Approximate values: calculated results with some random noise added.

The approximate r2SCAN+rVV10 with HSE06 band edges hole barrier for the cubic TiIr₃(100)/cubic carbon(100) interface (remark: this method failed a lab check: a barrier's change between two metals on one substrate) is 0.3 eV.
For the complex formed by a missing oxygen atom and substitutional tungsten on the hafnium site in m-hafnium oxide, the transition level above valence band (0/-1) at the approximate DFT-HSE06 level of theory is 4.3 eV.
The approximate PBE0 functional places the transition level above valence band (+1/0) for the complex formed by a nitrogen self-interstitial and substitutional scandium on the aluminum site in wurtzite aluminum nitride at 1.93 eV.
For Tl in Ta at 750 K, we find the approximate DFT-r2SCAN segregation energy at the deepest site to be -0.3 eV.
